MgNaO₆ScW (100) [F4̄3m] by ML-r²SCAN => ionization energy 5.60 eV
3C-SiC (001) with a CaGe₂ overlayer by ML-r²SCAN with HSE06 band edges (remark: this method failed a lab check) => electron barrier 0.35 eV
AlGaN₂ (101̄0) with an YGa overlayer by ML-r²SCAN => interface energy 0.60 J/m²
sodium cuprate(III) [C2/m], vacancy-mediated Cu self-diffusion, ion charge: 2, path: the easiest by ML-r²SCAN on a learned potential's paths => migration barrier 1.30 eV
β-(Al₀.₇₅Ga₀.₂₅)₂O₃/β-AlGaO₃ heterojunction, (001) orientation, at the in-plane lattice constant of β-AlIn₀.₂₅Ga₀.₇₅O₃ by an ML model of a dielectric-dependent hybrid + spin-orbit coupling (remark: this method failed a lab check) => hole barrier from the first layer into the second -0.17 eV
Ba₂K₃Lu₃S₁₂Zr₂ [I4/m], neutral S vacancy (V_{S}), S-rich by ML-r²SCAN+rVV10 => defect formation energy 4.18 eV
TeO2 [C2/c], F on Te's site by ML-r²SCAN+rVV10 with HSE06 band edges (remark: further charges may be stable) => transition level above valence band (+1/0) 0.74 eV
Be₂CuInSe₄ [I4̄2m], at 300 K by ML-r²SCAN => isotopically pure lattice thermal conductivity 11.7 W/(m K)
YSb on Si(111), with segregated Ir by ML-r²SCAN with HSE06 band edges (remark: this method failed a lab check) => electron barrier 0.46 eV
AgBr₉Cs₃Mn₂ [P3̄m1] by ML-r²SCAN+U+rVV10 => predicted band gap 0.00 eV
glassy P₂O₅–La₂O₃–SnO₂ (75.9 mol% P₂O₅, 9.3 mol% La₂O₃, 14.8 mol% SnO₂) by ML-r²SCAN+rVV10 (remark: a learned potential made the glass) => density 3.12 g/cm³
GeRbSbTe₃ [P3m1], neutral Te vacancy (V_{Te}), Te-rich by ML-r²SCAN => defect formation energy 1.67 eV
glassy P₂O₅–SiO₂ (62.6 mol% P₂O₅, 37.4 mol% SiO₂) by ML-r²SCAN+rVV10 (remark: a learned potential made the glass) => density 2.49 g/cm³
Au₂₀Nb₅Ta₃V₂ [R3̄m] by ML-r²SCAN => predicted band gap 0.00 eV
Si (110) with an YB₁₂ overlayer, with segregated Pd by ML-r²SCAN with HSE06 band edges (remark: this method failed a lab check) => electron barrier 0.56 eV
Ga₄Ni₃O₂₄V₆ (011̄) [P1̄], from the bulk band edges by ML-HSE06 => ionization energy 8.63 eV
TiAl (101)/fluorite-type BaF₂ (111) interface by ML-r²SCAN+rVV10 with HSE06 band edges => electron barrier 2.25 eV
Co₂PtSi₃ (301) [P2₁2₁2₁] by ML-r²SCAN => work function 4.95 eV
F₈MnMo₂O₂Si (011) [Imma], from the bulk band edges by ML-HSE06 => ionization energy 6.87 eV
Hf₅Te₄ (100)/PtSn (101̄0) by ML-r²SCAN+rVV10 (remark: this method failed a lab check) => work of separation 1.06 J/m²
Cs₃Cu₂K₃Nb₈O₂₄ (112̄0) [P6₃mc] by ML-r²SCAN => adsorption energy of H by r2SCAN -0.22 eV
CTi₄ [Cmmm] by ML-r²SCAN => bulk modulus 136 GPa
GaAs (111)B/TaAs (001), lattice match 2 by ML-r²SCAN+rVV10 (remark: this method failed a lab check) => work of separation 3.50 J/m²
Ca₇KO₁₆ [P1] by ML-G0W0 with spin-orbit coupling => predicted band gap 3.53 eV